Surrogate-model predictions

According to ML-r2SCAN+rVV10, Fm-3m K2PtCl6(110) on Fm-3m Mg2Sn(110) has a W$_{sep}$ of 0.65 J m-2.